Predictions of a model fitted to DFT for real and hypothetical materials.

According to ML-r2SCAN with HSE06's shift, amorphous Y80Zr20 oxynitride with 48% N (remark: a learned potential made the glass; this method failed a lab check) has an estimated Tauc gap of 3.04 eV. According to ML-r2SCAN with HSE06's shift, a-B0.7Al0.3O0.644N0.571 (remark: a learned potential made the glass; this method failed a lab check) has an estimated Tauc gap of 4.99 eV. At the ML-r2SCAN with HSE06's shift level, amorphous 52ZrO2-41HfO2-7BaO (mol%) (remark: a learned potential made the glass; this method failed a lab check) shows an estimated Tauc gap of 5.23 eV. At the ML-r2SCAN with HSE06's shift level, amorphous Si60Sc40 oxide (remark: a learned potential made the glass; this method failed a lab check) shows an estimated Tauc gap of 6.08 eV. At the ML-r2SCAN with HSE06's shift level, amorphous 55SiO2-30CaO-15ZrO2 (mol%) (remark: a learned potential made the glass; this method failed a lab check) shows an estimated Tauc gap of 5.86 eV. At the ML-r2SCAN with HSE06's shift level, amorphous 62.5La2O3-16.1Nb2O5-21.4SiO2 (mol%) (remark: a learned potential made the glass; this method failed a lab check) shows an estimated Tauc gap of 4.77 eV. At the ML-r2SCAN with HSE06's shift level, amorphous Zn31Sn27Ni22Si20 oxide (remark: a learned potential made the glass; this method failed a lab check) shows an estimated Tauc gap of 3.06 eV. At the ML-r2SCAN with HSE06's shift level, amorphous In35Zn24Ge22As19 oxide (remark: a learned potential made the glass; this method failed a lab check) shows an estimated Tauc gap of 2.87 eV. According to ML-r2SCAN with HSE06's shift, amorphous 51HfO2-30SrO-19TiO2 (mol%) (remark: a learned potential made the glass; this method failed a lab check) has an estimated Tauc gap of 4.61 eV. At the ML-r2SCAN with HSE06's shift level, a-Hf0.45Al0.35Sc0.13Y0.07O0.485N0.826 (remark: a learned potential made the glass; this method failed a lab check) shows an estimated Tauc gap of 3.37 eV. At the ML-r2SCAN with HSE06's shift level, a-As67Te33 (remark: a learned potential made the glass; this method failed a lab check) shows an estimated Tauc gap of 0.67 eV. According to ML-r2SCAN with HSE06's shift, amorphous 74.2ZrO2-25.8Nb2O5 (mol%) (remark: a learned potential made the glass; this method failed a lab check) has an estimated Tauc gap of 4.35 eV.